Calculated results with some random noise added

Task: estimate the approximate HSE06 result for N on O's site in cubic Y2O3.
Answer: transition level above valence band (+2/0) 1.62 eV